According to ML-r2SCAN+rVV10 with HSE06 band edges, a Pd (111) coating on HfGeO4 (001) has a Schottky barrier to the conduction band of 2.34 eV.

According to ML-r2SCAN+rVV10 with HSE06 band edges, Zn(0001) on SrMoO4(112) (scheelite structure) has a Schottky barrier to the conduction band of 1.00 eV.

According to ML-r2SCAN+rVV10 with HSE06 band edges, a RuAl (110) coating on SnO2 (100) has a Schottky barrier to the conduction band of -0.36 eV.

According to ML-r2SCAN+rVV10 with HSE06 band edges, a Ru (0001) coating on CaF2 (110) has a Schottky barrier to the conduction band of 4.32 eV.

According to ML-r2SCAN+rVV10 with HSE06 band edges, In(101) on SiC(110) (zinc blende structure) has a Schottky barrier to the conduction band of 0.56 eV.

At the ML-r2SCAN+rVV10 with HSE06 band edges level, an Al (001) coating on Nb2O5 (100) shows a Schottky barrier to the conduction band of 0.32 eV.

According to ML-r2SCAN+rVV10 with HSE06 band edges, an In (101) coating on LiYF4 (112) has a Schottky barrier to the conduction band of 3.64 eV.

According to ML-r2SCAN+rVV10 with HSE06 band edges, a Li (110) coating on GaN (11−20) has a Schottky barrier to the conduction band of 1.06 eV.

At the ML-r2SCAN+rVV10 with HSE06 band edges level, a TiAl (101) coating on PbF2 (111) shows a Schottky barrier to the conduction band of 1.94 eV.

At the ML-r2SCAN+rVV10 with HSE06 band edges level, a Nb (110) coating on Ta3N5 (110) shows a Schottky barrier to the conduction band of 0.29 eV.

At the ML-r2SCAN+rVV10 with HSE06 band edges level, a Pt (001) coating on rutile-type TiO2 (101) shows a Schottky barrier to the conduction band of 0.95 eV.

At the ML-r2SCAN+rVV10 with HSE06 band edges level, Pd(001) on AlN(11−20) (wurtzite structure) shows a Schottky barrier to the conduction band of 3.46 eV.

At the ML-r2SCAN+rVV10 with HSE06 band edges level, La(001) on LaAlO3(10−10) (rhombohedral perovskite structure) shows a Schottky barrier to the conduction band of 0.95 eV.

According to ML-r2SCAN+rVV10 with HSE06 band edges, a K (110) coating on β-gallia-type Ga2O3 (010) has a Schottky barrier to the conduction band of 0.51 eV.

At the ML-r2SCAN+rVV10 with HSE06 band edges level, a Ta (110) coating on ThO2 (110) shows a Schottky barrier to the conduction band of 1.87 eV.

According to ML-r2SCAN+rVV10 with HSE06 band edges, Bi(0001) on LiGaO2(100) (β-NaFeO2 structure) has a Schottky barrier to the conduction band of 1.79 eV.